# ML estimates for known or invented materials

ML-DFT (r2SCAN) run on barium ruthenium arsenide (BaRu3As2) (#191) finished: rms electron group velocity at EF = 4.28 ×10⁵ m/s
ML-DFT (r2SCAN) run on intermetallic Zn5Au3 (#69) finished: rms electron group velocity at EF = 12.5 ×10⁵ m/s
ML-DFT (r2SCAN) run on Th2AlSi2 (P4/mbm) finished: rms electron group velocity at EF = 4.00 ×10⁵ m/s
ML-DFT (r2SCAN) run on C1 Mn9 N7 Y5 (#166) finished: rms electron group velocity at EF = 2.18 ×10⁵ m/s
ML-DFT (r2SCAN) run on tantalum titanium niobium silicide (Ta2Ti8Nb21Si2) (#140) finished: rms electron group velocity at EF = 2.26 ×10⁵ m/s
ML-DFT (r2SCAN) run on HfNb4Al (C2/m) finished: rms electron group velocity at EF = 3.59 ×10⁵ m/s
ML-DFT (r2SCAN) run on BaMg3Ge2 (Immm) finished: rms electron group velocity at EF = 3.80 ×10⁵ m/s
ML-DFT (r2SCAN) run on B2 C2 Ir1 Rh1 Th2 (#115) finished: rms electron group velocity at EF = 5.95 ×10⁵ m/s
ML-DFT (r2SCAN) run on LiGe3MnTe4 (P-43m) finished: rms electron group velocity at EF = 3.45 ×10⁵ m/s
ML-DFT (r2SCAN) run on Ca3 Cu2 Si2 (#71) finished: rms electron group velocity at EF = 4.34 ×10⁵ m/s
ML-DFT (r2SCAN) run on intermetallic YPt3 (#166) finished: rms electron group velocity at EF = 2.98 ×10⁵ m/s
ML-DFT (r2SCAN) run on Ca6Zn3In2Cu11Sn6 (R3) finished: rms electron group velocity at EF = 5.30 ×10⁵ m/s
ML-DFT (r2SCAN) run on Nb3Mo4Cr (P4/mmm) finished: rms electron group velocity at EF = 7.24 ×10⁵ m/s
ML-r²SCAN+rVV10 run on intermetallic ScCdBi2 (#160) finished: rms electron group velocity at EF = 6.97 ×10⁵ m/s
ML-r²SCAN+rVV10 run on cobalt iridium telluride (Co6IrTe2) (#189) finished: rms electron group velocity at EF = 2.62 ×10⁵ m/s
ML-DFT (r2SCAN) run on intermetallic YNiCuSn (#216) finished: rms electron group velocity at EF = 5.14 ×10⁵ m/s